formula & functional & remark & result \\
\hline
KTa$_{0.5}$Nb$_{0.5}$O$_{3}$–SrHfO$_{3}$ heterointerface on K$_{0.5}$Na$_{0.5}$TaO$_{3}$(001) & an ML model of a dielectric-dependent hybrid+SOC & this method failed a lab check & band offset CBM(SrHfO$_{3}$) − CBM(KTa$_{0.5}$Nb$_{0.5}$O$_{3}$) 2.79 eV \\
KNbO$_{3}$–LaAl$_{0.25}$In$_{0.75}$O$_{3}$ heterointerface on KNbO$_{3}$(001) & an ML model of a dielectric-dependent hybrid+SOC & this method failed a lab check & band offset CBM(LaAl$_{0.25}$In$_{0.75}$O$_{3}$) − CBM(KNbO$_{3}$) 2.58 eV \\
β-(In$_{0.125}$Ga$_{0.875}$)$_{2}$O$_{3}$–β-Al$_{1.25}$In$_{0.25}$Ga$_{0.5}$O$_{3}$ heterointerface on β-Al$_{0.25}$Ga$_{1.75}$O$_{3}$(010) & an ML model of a dielectric-dependent hybrid+SOC & this method failed a lab check & band offset CBM(β-Al$_{1.25}$In$_{0.25}$Ga$_{0.5}$O$_{3}$) − CBM(β-In$_{0.25}$Ga$_{1.75}$O$_{3}$) 1.00 eV \\
Ba$_{0.5}$Sr$_{0.5}$ZrO$_{3}$–La$_{0.5}$Y$_{0.5}$LuO$_{3}$ heterointerface on BaSnO$_{3}$(001) & an ML model of a dielectric-dependent hybrid+SOC & this method failed a lab check & band offset CBM(La$_{0.5}$Y$_{0.5}$LuO$_{3}$) − CBM(Ba$_{0.5}$Sr$_{0.5}$ZrO$_{3}$) 1.83 eV \\